Ni₃Bi₂Mo₄Ir₆F₄₆ (P1̄) by ML-r2SCAN+U+rVV10 and HSE06 => high-frequency dielectric constant 2.98